# Learned estimates of DFT results for real and hypothetical materials

ML-DFT (r2SCAN) gives Li4CoSi2CuPb4 [No. 11] a Young's modulus of 56 GPa. ML-DFT (r2SCAN) predicts that Zn2LaP2 [No. 164] has a reflectance (650 nm) of 31.3 %.